Values estimated by a neural network:

| crystal | symmetry | system | functional | remark | (0/1+) charge transition level above the VBM [eV] |
|---|---|---|---|---|---|
| Ca5Ga2As6 | Pbam | Te on As's site | ML-DFT-HSE06 | further charges may be stable | 0.58 |
| Ba3O9W2 | R-3c, no. 167 | V_W | ML-DFT-HSE06 | further charges may be stable | 1.66 |
| As10Be9Hg6Li15P5 | P2/m, no. 10 | V_P | ML-DD-RSH-CAM | further charges may be stable | 0.79 |
| copper aluminum dioxide | R-3m, no. 166 | H_i | ML-DD-RSH-CAM | further charges may be stable | 1.12 |